Surrogate-model predictions

{"formula": "HfTe3(001) on Y2BiO2(101)", "xc": "surrogate r²SCAN+rVV10", "work of separation per unit area [J/m^2]": 0.84}
{"formula": "P63/mmc Ru(10-10) on Fm-3m PaAs(100)", "xc": "surrogate r²SCAN+rVV10", "work of separation per unit area [J/m^2]": 4.55}
{"formula": "C2 Ni5Ge3(110) on Pm-3m Sc3InN(100)", "xc": "surrogate r²SCAN+rVV10", "work of separation per unit area [J/m^2]": 3.09}
{"formula": "Ni2In3(01-11) on YPd3(100)", "xc": "surrogate r²SCAN+rVV10", "work of separation per unit area [J/m^2]": 2.82}
{"formula": "Ti(10-10) on TaSb2(10-1)", "xc": "surrogate r²SCAN+rVV10", "work of separation per unit area [J/m^2]": 3.07}
{"formula": "Pm-3m YbIn(100) on C2/c Cu6Sn5(001)", "xc": "surrogate r²SCAN+rVV10", "work of separation per unit area [J/m^2]": 2.25}
{"formula": "Tc(0001) on Zr9S2(001)", "xc": "surrogate r²SCAN+rVV10", "work of separation per unit area [J/m^2]": 4.16}
{"formula": "Cmmm BiTi8O7(010) on R-3c Zr3O(10-11)", "xc": "surrogate r²SCAN+rVV10", "work of separation per unit area [J/m^2]": 2.05}